Estimates, from a fitted model

# ML-estimated band gap E_g [eV]; ML-estimated volume per atom [Å^3]; ML-estimated highest Γ-point phonon frequency [cm⁻¹]; ML-estimated bulk modulus [GPa]
GaCu0.04Ag0.96GeO4 | 3.17 14.48 873 78
lithium silver gallium selenide Li0.97Ag0.03GaSe2 | 3.16 23.0 356 43.2
bismuth zirconium oxide Bi4Zr3O12 | 3.13 14.13 761 95
Ba2CdSeO6 [P21/c] | 3.16 14.25 763 119
AgGaSTe | 1.88 25.2 337 52
MnCa(GaN2)2 | 1.65 12.40 786 134
Cs5Ag6(BiO2)11 | 2.48 20.5 614 31.8
lithium rubidium iridium sulfide LiRb3IrS4 | 1.30 27.2 481 21.9
terbium cadmium sulfide Tb2CdS4 | 2.41 25.1 323 73
potassium zinc chloride KZn3Cl7 | 5.76 25.9 352 16.0
PrSc0.2Fe0.8O3 | 2.11 12.10 676 173
SnTaRh intermetallic | 1.37 19.18 218 167
Mo0.82W0.18S0.13Se1.87 | 1.57 19.91 398 49.4
BaCuFe2In2S7 | 1.18 22.5 386 51
Cu4.95Ni0.05V2O10 | 1.99 11.58 903 80
KCl0.09Br0.91 [Fm-3m, #225] | 7.12 35.6 138 15.6